formula & space group & theory & K_0 [GPa] \\
\hline
AgCaIn & P-6m2, hexagonal & ML-r2SCAN & 47 \\